PtBi/AlSb(110) Schottky contact by ML-r2SCAN with HSE06 band edges (remark: this method failed a lab check) => electron barrier 1.0 eV
ScNi₂Ga/β-Ga₂O₃(001) Schottky contact by ML-r2SCAN with HSE06 band edges (remark: this method failed a lab check) => electron barrier 0.0 eV
Y5Ge3 on c-BN(110) by ML-r2SCAN with HSE06 band edges (remark: this method failed a lab check) => electron barrier 2.5 eV
NiAs on c-BN(001) by ML-r2SCAN with HSE06 band edges (remark: this method failed a lab check) => electron barrier 3.3 eV
Ru/H-terminated diamond(111) Schottky contact by ML-r2SCAN with HSE06 band edges (remark: this method failed a lab check) => electron barrier 4.7 eV
Rh₂Si/c-BN(110) Schottky contact by ML-r2SCAN with HSE06 band edges (remark: this method failed a lab check) => electron barrier 2.9 eV
Cr₃Si/4H-SiC(0001) Schottky contact by ML-r2SCAN with HSE06 band edges (remark: this method failed a lab check) => electron barrier 1.2 eV
SrVO₃/F-terminated diamond(100) Schottky contact by ML-r2SCAN with HSE06 band edges (remark: this method failed a lab check) => electron barrier 0.9 eV
YRh₅/ZnO(0001) Schottky contact by ML-r2SCAN with HSE06 band edges (remark: this method failed a lab check) => electron barrier -0.4 eV
Mg₅Ga₂/SiGe(110) Schottky contact by ML-r2SCAN with HSE06 band edges (remark: this method failed a lab check) => electron barrier 0.7 eV
Be₅Au/GaN(10-10) Schottky contact by ML-r2SCAN with HSE06 band edges (remark: this method failed a lab check) => electron barrier 0.7 eV
TaRh₃/GaN(0001) Schottky contact by ML-r2SCAN with HSE06 band edges (remark: this method failed a lab check) => electron barrier 1.6 eV
YSn₃/Ge(111) Schottky contact by ML-r2SCAN with HSE06 band edges (remark: this method failed a lab check) => electron barrier 0.4 eV
Ru/3C-SiC(110) Schottky contact by ML-r2SCAN with HSE06 band edges (remark: this method failed a lab check) => electron barrier 0.7 eV
Zr₃Cu₄Si₂/AlGaN₂(0001) Schottky contact by ML-r2SCAN with HSE06 band edges (remark: this method failed a lab check) => electron barrier 1.1 eV
Hf3Rh5 on AlGaN2(10-10) by ML-r2SCAN with HSE06 band edges (remark: this method failed a lab check) => electron barrier 1.8 eV
YPt₂/ZnS(001) Schottky contact by ML-r2SCAN with HSE06 band edges (remark: this method failed a lab check) => electron barrier 0.9 eV
Sr₅Si₃/GaN(000-1) Schottky contact by ML-r2SCAN with HSE06 band edges (remark: this method failed a lab check) => electron barrier 1.4 eV
V/ZnO(000-1) Schottky contact by ML-r2SCAN with HSE06 band edges (remark: this method failed a lab check) => electron barrier -0.1 eV
MoNi3 on Cd2SeTe(110) by ML-r2SCAN with HSE06 band edges (remark: this method failed a lab check) => electron barrier -0.3 eV
Ti2Ga on diamond(111) by ML-r2SCAN with HSE06 band edges (remark: this method failed a lab check) => electron barrier 3.9 eV
RhSn₂/4H-SiC(0001) Schottky contact by ML-r2SCAN with HSE06 band edges (remark: this method failed a lab check) => electron barrier 1.5 eV
TaPt₂/Si(110) Schottky contact, with Be segregated at the interface by ML-r2SCAN with HSE06 band edges (remark: this method failed a lab check) => electron barrier 0.7 eV
Fe₃Pt/4H-SiC(0001) Schottky contact by ML-r2SCAN with HSE06 band edges (remark: this method failed a lab check) => electron barrier 1.5 eV